Learned estimates of DFT results for possibly hypothetical materials (not simulated directly):

## a-Hf0.65Nb0.17La0.14Si0.04O2.015
ML-r2SCAN+rVV10 results
remark: a learned potential made the glass
energy of formation: -3.57 eV per atom

## a-Sb17Se22Te61
ML-r2SCAN+rVV10 results
remark: a learned potential made the glass
energy of formation: 0.03 eV per atom

## a-Ga5Ge12Se83
ML-r2SCAN+rVV10 results
remark: a learned potential made the glass
energy of formation: -0.10 eV per atom

## a-Ca0.74Ge0.26O1.26
ML-r2SCAN+rVV10 results
remark: a learned potential made the glass
energy of formation: -2.78 eV per atom

## amorphous Ca37In39Mg24 alloy
ML-r2SCAN results
remark: a learned potential made the glass
energy of formation: -0.17 eV per atom

## a-Ge9Se38Te53
ML-r2SCAN+rVV10 results
remark: a learned potential made the glass
energy of formation: 0.04 eV per atom

## a-Nb16S55Se29
ML-r2SCAN+rVV10 results
remark: a learned potential made the glass
energy of formation: -0.30 eV per atom

## a-Sc0.77Ge0.23OxNy (N/(N+O) = 0.13)
ML-r2SCAN+rVV10 results
remark: a learned potential made the glass
energy of formation: -3.03 eV per atom

## a-As4B13Se83
ML-r2SCAN+rVV10 results
remark: a learned potential made the glass
energy of formation: -0.07 eV per atom

## amorphous Ge24Te52S24
ML-r2SCAN+rVV10 results
remark: a learned potential made the glass
energy of formation: -0.05 eV per atom

## amorphous Si41Al31B28 oxynitride with 51% N
ML-r2SCAN+rVV10 results
remark: a learned potential made the glass
energy of formation: -1.92 eV per atom

## a-Ga57Hf22S21
ML-r2SCAN+rVV10 results
remark: a learned potential made the glass
energy of formation: -0.50 eV per atom